Re: ML-estimated volume per atom of GeH₁₀F₄S₅ (C2/c)
It's 12.71 Å³.
Re: ML-estimated volume per atom of NaLu(TeO₄)₂
It's 12.40 Å³.
Re: ML-estimated volume per atom of Tl₂Se₅
It's 29.6 Å³.